Q: What does ML-r²SCAN+rVV10 give for amorphous Se36Ga34Zn20Si10 oxide (remark: a learned potential made the glass)?
A: The formation energy per atom is -1.7 eV atom⁻¹.

Q: What does ML-r²SCAN+rVV10 give for amorphous Ti77Y18Al5 oxide (remark: a learned potential made the glass)?
A: The formation energy per atom is -3.4 eV atom⁻¹.

Task: estimate the ML-r²SCAN+rVV10 result for a-As9Sb9Ta82 (remark: a learned potential made the glass).
Answer: formation energy per atom 0.0 eV atom⁻¹

Task: estimate the ML-r²SCAN+rVV10 result for non-crystalline Si0.8K0.13Mg0.07O1.735 (remark: a learned potential made the glass).
Answer: formation energy per atom -2.9 eV atom⁻¹

Task: estimate the ML-r2SCAN result for a-B33Co60W7 (remark: a learned potential made the glass).
Answer: formation energy per atom 0.0 eV atom⁻¹

Q: What does ML-r2SCAN give for a-B24Co11Fe65 (remark: a learned potential made the glass)?
A: The formation energy per atom is 0.0 eV atom⁻¹.

Q: What does ML-r²SCAN+rVV10 give for amorphous Ge41Si30S22La7 oxide (remark: a learned potential made the glass)?
A: The formation energy per atom is -2.3 eV atom⁻¹.

Q: What does ML-r²SCAN+rVV10 give for non-crystalline W0.59Zr0.23Al0.18OxNy (N/(N+O) = 0.41) (remark: a learned potential made the glass)?
A: The formation energy per atom is -2.0 eV atom⁻¹.

Task: estimate the ML-r²SCAN+rVV10 result for non-crystalline Ag5Ge19Sb27Se49 (remark: a learned potential made the glass).
Answer: formation energy per atom -0.1 eV atom⁻¹

Q: What does ML-r²SCAN+rVV10 give for amorphous Ga22Sb23Se38Te17 (remark: a learned potential made the glass)?
A: The formation energy per atom is -0.3 eV atom⁻¹.

Task: estimate the ML-r²SCAN+rVV10 result for amorphous Ba44Al39Si17 oxide (remark: a learned potential made the glass).
Answer: formation energy per atom -3.2 eV atom⁻¹

Task: estimate the ML-r2SCAN result for a-B18Co64P18 (remark: a learned potential made the glass).
Answer: formation energy per atom -0.1 eV atom⁻¹